As2Te3(100) covered by GaPO4(10-10); ML-r2SCAN+rVV10 (remark: this method failed a lab check); interfacial work of separation: 0.22 J m-2
barium indium fluoride Ba5In3F [I4/mcm, no. 140]; ML-r²SCAN; elastic shear modulus: 12.0 GPa